Values estimated by a neural network for known or invented materials:

When amorphous B₀.₆La₀.₂₃Al₀.₁₇O₁.₅ is calculated with ML-r2SCAN+rVV10 (remark: a learned potential made the glass), the density is 3.63 g/cm³.
When amorphous Te₀.₃Sb₀.₂₇P₀.₂₇As₀.₁₆ is calculated with ML-r2SCAN+rVV10 (remark: a learned potential made the glass), the density is 5.23 g/cm³.